Surrogate-model predictions

We ran ML-predicted r²SCAN+rVV10 on Ca(001)/scheelite-structured HfGeO4(112) (remark: this method failed a lab check: a work of adhesion's change between two substrates) and found that its work of separation is 2.72 J/m².

When cubic Fe4N(111) deposited on hexagonal La10Si8O3(10-10) is calculated with ML-predicted r²SCAN+rVV10, the work of separation is 2.72 J/m².

We ran ML-predicted r²SCAN+rVV10 on hexagonal Cd(10-10) deposited on trigonal BaMg2Sb2(10-11) (remark: this method failed a lab check: work of separation) and found that its work of separation is 0.71 J/m².

We ran ML-predicted r²SCAN+rVV10 on P-6m2 WC(10-10) on P21/m TaSe3(001) and found that its work of separation is 1.13 J/m².

When cubic GaN(100) deposited on tetragonal GeO2(100) is calculated with ML-predicted r²SCAN+rVV10, the work of separation is 3.03 J/m².

We ran ML-predicted r²SCAN+rVV10 on orthorhombic Pd2B(110) deposited on orthorhombic Mo2C(101) and found that its work of separation is 3.81 J/m².

When cubic C(100) deposited on tetragonal AgGaS2(101) is calculated with ML-predicted r²SCAN+rVV10, the work of separation is 2.4 J/m².

When cubic HoTl(111) deposited on trigonal Ti3O(0001) is calculated with ML-predicted r²SCAN+rVV10, the work of separation is 3.07 J/m².

We ran ML-predicted r²SCAN+rVV10 on tetragonal Zn3P2(001) deposited on orthorhombic InGaN2(100) [wurtzite (11-20)] and found that its work of separation is 1.44 J/m².

When P63/mmc BaAgP(10-10) on Pa-3 ZnSe2(100) is calculated with ML-predicted r²SCAN+rVV10, the work of separation is 0.87 J/m².

When cubic LaRu2(100) deposited on MgCu2-type NdPt2(110) is calculated with ML-predicted r²SCAN+rVV10, the work of separation is 3.53 J/m².

When TiN(001) on VSi2(11−21) (C40 structure) is calculated with ML-predicted r²SCAN+rVV10 (remark: this method has passed no lab check, and failed one on pairs that react), the work of separation is 1.95 J/m².

When trigonal SrZn2P2(0001) deposited on trigonal La2O3(0001) is calculated with ML-predicted r²SCAN+rVV10, the work of separation is 1.51 J/m².

When cubic Co3O4(110) deposited on cubic Ge(110) is calculated with ML-predicted r²SCAN+rVV10, the work of separation is 2.06 J/m².

When α-Co2Si(100) deposited on 1T-PtTe2(0001) is calculated with ML-predicted r²SCAN+rVV10, the work of separation is 2.23 J/m².

We ran ML-predicted r²SCAN+rVV10 on MgCu2-type ScNi2(111) deposited on cubic AcH2(111) and found that its work of separation is 2.3 J/m².

We ran ML-predicted r²SCAN+rVV10 on orthorhombic perovskite GdGaO3(100) deposited on cubic CuI(110) and found that its work of separation is 0.3 J/m².

We ran ML-predicted r²SCAN+rVV10 on tetragonal CuAl2(110) deposited on cubic ZrO2(111) (remark: this method failed a lab check: work of separation) and found that its work of separation is 1.05 J/m².

We ran ML-predicted r²SCAN+rVV10 on bct In(101) deposited on rhombohedral InF3(01-12) (remark: this method failed a lab check: work of separation) and found that its work of separation is 0.82 J/m².

We ran ML-predicted r²SCAN+rVV10 on Rh(001)/cubic perovskite-structured SrVO3(110) (remark: this method has passed no lab check, and failed one on pairs that react) and found that its work of separation is 1.76 J/m².

When P4/mmm CuAu(110) on P63/mcm Hf5Si3(0001) is calculated with ML-predicted r²SCAN+rVV10, the work of separation is 3.86 J/m².

We ran ML-predicted r²SCAN+rVV10 on cubic CoSi(100) deposited on tetragonal BaO2(110) (remark: this method failed a lab check: work of separation) and found that its work of separation is 1.59 J/m².

When Ru(0001)/MnP-structured PdSi(111) is calculated with ML-predicted r²SCAN+rVV10 (remark: this method has passed no lab check, and failed one on pairs that react), the work of separation is 3.69 J/m².

We ran ML-predicted r²SCAN+rVV10 on tetragonal CoPt(101) deposited on monoclinic TaS3(10-2) and found that its work of separation is 1.15 J/m².

We ran ML-predicted r²SCAN+rVV10 on cubic LaPt2(100) deposited on face-centered cubic Rh(100) and found that its work of separation is 4.04 J/m².

When CrSi2-type TaGe2(10-11) deposited on cubic LuPd(110) is calculated with ML-predicted r²SCAN+rVV10, the work of separation is 2.84 J/m².

When stannite-type Cu2CdGeTe4(001) deposited on chalcopyrite CuInTe2(001) is calculated with ML-predicted r²SCAN+rVV10, the work of separation is 0.65 J/m².

When Cu3Au(111)/C40-structured VSi2(0001) is calculated with ML-predicted r²SCAN+rVV10 (remark: this method has passed no lab check, and failed one on pairs that react), the work of separation is 3.13 J/m².

We ran ML-predicted r²SCAN+rVV10 on cubic V3Sn(100) deposited on cubic Rb2Se(111) (remark: this method failed a lab check: work of separation) and found that its work of separation is 0.75 J/m².

When Pm-3m VTc(110) on P3121 GeO2(10-10) is calculated with ML-predicted r²SCAN+rVV10 (remark: this method failed a lab check: work of separation), the work of separation is 3.3 J/m².

When trigonal IrGe4(0001) deposited on trigonal Hf2N2S(0001) is calculated with ML-predicted r²SCAN+rVV10 (remark: this method failed a lab check: work of separation), the work of separation is 1.74 J/m².

We ran ML-predicted r²SCAN+rVV10 on K(110)/fluorite-structured BaF2(111) (remark: this method failed a lab check: a work of adhesion's change between two substrates) and found that its work of separation is 0.3 J/m².